Formula & Symmetry & Method & R at λ = 633 nm [%] \\
\hline
AlPdPt$_2$Se$_3$Zn$_2$ & Amm2, No. 38 & ML-DFT (r2SCAN) & 41.7 \\
AlInFe2Rh & P42/mmc & ML-DFT (r2SCAN) & 54.8 \\
CaCo$_2$Si$_2$ & I4/mmm, No. 139 & ML-DFT (r2SCAN) & 46.5 \\
HfNiCuZn & F-43m & ML-DFT (r2SCAN) & 50.2 \\
YbMgAu & Pnma & ML-DFT (r2SCAN) & 68.1 \\
B$_{12}$In$_3$LaMoTa$_3$ & P4/mbm, No. 127 & ML-DFT (r2SCAN) & 54.7 \\
Ag$_5$Mg$_2$PY$_7$ & I4/mmm, No. 139 & ML-DFT (r2SCAN) & 49.8 \\
HfNiW$_4$ & P4/mmm, No. 123 & ML-DFT (r2SCAN) & 58.7 \\
La$_4$MgTaZn$_8$ & R3m, No. 160 & ML-DFT (r2SCAN) & 64.9 \\
BaPt$_4$Si$_2$Sr & I222, No. 23 & ML-DFT (r2SCAN) & 52.7 \\
CaSn$_6$Zn$_4$ & I-42m, No. 121 & ML-DFT (r2SCAN) & 71.2 \\
Rb$_2$Se$_6$U$_2$Zr & C2/m, No. 12 & ML-r2SCAN+rVV10 & 17.3 \\
Cu$_2$Ho$_4$Y$_3$ & C2/m, No. 12 & ML-DFT (r2SCAN) & 54.5 \\
Ag$_{15}$Al$_4$Ni & P4/mmm, No. 123 & ML-DFT (r2SCAN) & 79.4 \\
In2PtZn & Pmmm & ML-DFT (r2SCAN) & 70.0 \\
Cr$_{21}$N$_7$NbSc$_3$ & P3, No. 143 & ML-DFT (r2SCAN) & 53.6 \\
C$_2$Mn$_4$MoZn & P-6m2, No. 187 & ML-DFT (r2SCAN) & 56.0 \\
BaSrIn4Si2Ge2 & Pm & ML-DFT (r2SCAN) & 54.3 \\
Cu$_3$Pd$_4$Ti$_2$ & C2/m, No. 12 & ML-DFT (r2SCAN) & 56.2 \\
Cu$_3$FeIn$_2$Zr$_2$ & P2/m, No. 10 & ML-DFT (r2SCAN) & 49.0 \\
La$_3$Sb$_2$Te & Immm, No. 71 & ML-r2SCAN+rVV10 & 33.9 \\
CoIr$_2$Os$_3$Si$_4$Tm$_5$ & Im-3m, No. 229 & ML-DFT (r2SCAN) & 46.6 \\
GaHf$_4$Si & Cmmm, No. 65 & ML-DFT (r2SCAN) & 50.9 \\
NiPt$_2$ & P6$_3$mc, No. 186 & ML-DFT (r2SCAN) & 71.6 \\